# Learned estimates of DFT results for materials that may not exist

With an ML model of a dielectric-dependent hybrid with spin–orbit coupling, we obtain for the SrHfO₃/KTaO₃ heterojunction, (001) orientation, at the in-plane lattice constant of AgNbO₃ (remark: this method failed a lab check) a CBO (KTaO₃ relative to SrHfO₃) of -2.4 eV.
With an ML model of a dielectric-dependent hybrid with spin–orbit coupling, we obtain for BiScO3/KNbO3 on LaScO3(001) (remark: this method failed a lab check) a CBO (KNbO₃ relative to BiScO₃) of -1.1 eV.
Calculations on β-Al0.75In0.25GaO3/β-AlGaO3 on β-Al1.5Ga0.5O3(010) with an ML model of a dielectric-dependent hybrid with spin–orbit coupling (remark: this method failed a lab check) yield a CBO (β-AlGaO₃ relative to β-Al₀.₇₅In₀.₂₅GaO₃) of 0.7 eV.
With an ML model of a dielectric-dependent hybrid with spin–orbit coupling, we obtain for SrTiO3/LaAl0.5In0.5O3 on PbTiO3(001) (remark: this method failed a lab check) a CBO (LaAl₀.₅In₀.₅O₃ relative to SrTiO₃) of 2.5 eV.
With an ML model of a dielectric-dependent hybrid with spin–orbit coupling, we obtain for La0.5Bi0.5AlO3/PbTiO3 on PbHfO3(001) (remark: this method failed a lab check) a CBO (PbTiO₃ relative to La₀.₅Bi₀.₅AlO₃) of -0.8 eV.
With an ML model of a dielectric-dependent hybrid with spin–orbit coupling, we obtain for the PbSn₀.₅Ti₀.₅O₃/LaInO₃ heterojunction, (001) orientation, at the in-plane lattice constant of LaScO₃ (remark: this method failed a lab check) a CBO (LaInO₃ relative to PbSn₀.₅Ti₀.₅O₃) of 1.1 eV.
Calculations on the KNbO₃/KNb₀.₇₅Sb₀.₂₅O₃ heterojunction, (001) orientation, at the in-plane lattice constant of NdScO₃ with an ML model of a dielectric-dependent hybrid with spin–orbit coupling (remark: this method failed a lab check) yield a CBO (KNb₀.₇₅Sb₀.₂₅O₃ relative to KNbO₃) of 0.1 eV.
Calculations on the β-(Al₀.₇₅In₀.₂₅)₂O₃/β-AlIn₀.₅Ga₀.₅O₃ heterojunction, (010) orientation, at the in-plane lattice constant of β-In₀.₅Ga₁.₅O₃ with an ML model of a dielectric-dependent hybrid with spin–orbit coupling (remark: this method failed a lab check) yield a CBO (β-AlIn₀.₅Ga₀.₅O₃ relative to β-Al₁.₅In₀.₅O₃) of -0.7 eV.